Estimates, from a fitted model

Inset: Cs5Cd0.01Cu2.99F2Cl6; ML-estimated volume per atom = 28 Å³.
Inset: ErMn₄In₈; ML-estimated Debye temperature = 236 K.
Inset: Rb₂WF₆; ML-estimated formation enthalpy = -2.82 eV per atom.
Inset: BaLi₆Lu₂O₇; ML-estimated linear expansion coefficient = 14 10⁻⁶/K.
Inset: Ga₂Ir₂O₇; ML-estimated highest phonon frequency = 92.9 meV.
Inset: Na₂CaNb₄O₁₂; ML-estimated static dielectric constant = 37.8.
Inset: NiAuN₂; ML-estimated highest phonon frequency = 91.4 meV.
Inset: KAg5Te3 (P42/mnm); ML-estimated room-temperature thermal conductivity = 0.231 W m⁻¹ K⁻¹.
Inset: Ca₀.₄Sr₀.₆Ti₄N₆; ML-estimated band gap = 2.42 electronvolts.
Inset: CsHS (P21/m); ML-estimated band gap = 3.91 electronvolts.
Inset: Al₁.₉₉Mg₀.₀₈Ni₀.₁₀₈Zn₀.₇₄Fe₀.₀₇₂O₄; ML-estimated compression modulus = 170 GPa.
Inset: Cr₃In₂O₁₂; ML-estimated band gap = 1.94 electronvolts.
Inset: Sr3Yb2Al4CuO13; ML-estimated volume per atom = 12.1 Å³.
Inset: Na2Ge3H2O8; ML-estimated room-temperature thermal conductivity = 4.00 W m⁻¹ K⁻¹.
Inset: H₉PC₂O; ML-estimated volume per atom = 9.2 Å³.
Inset: AlSi₃O; ML-estimated electrical resistivity ρ = 83 μΩ cm.